Provenance: each value below was estimated by a machine-learned model emulating the named method, and none was calculated or measured. Some random noise has been added.

For Bi on the Hf sublattice and substitutional Mo on the Hf site on neighbouring sites in polar orthorhombic HfO2, we find the ML-predicted HSE06 neutral complex binding energy to be 5.2 eV.
Estimated binding energy (energy released when two neutral defects form a neutral pair) for a pair of adjacent defects in HfO2 (Pca21) comprising one N atom in an interstitial position and As occupying one O site (ML-predicted HSE06): 3.07 eV.
The ML-predicted HSE06 value of the neutral complex binding energy for an extra Co atom between lattice sites next to one Bi atom in place of a host As atom in GaAs (F-43m) is about -0.05 eV.
Within ML-predicted HSE06, the neutral complex binding energy for Se on the O sublattice and a single F interstitial side by side in rutile GeO2 comes to 2.15 eV.
When a defect pair in zinc-blende BAs with the Mn interstitial next to one Ba atom in place of a host B atom (remark: all defects neutral) is treated with ML-predicted HSE06, the binding energy is 2.3 eV.
Note on the nearest-neighbour pair of Hf at an interstitial site and a single Mn atom replacing Hf in HfZrO4 (Pc): neutral complex binding energy with ML-predicted HSE06 is 6.5 eV.
